Q: What does ML-r²SCAN+U give for Ba3NbMn12O32 (#12)?
A: The E(lowest non-FM order) − E(FM) is -4 meV per magnetic atom.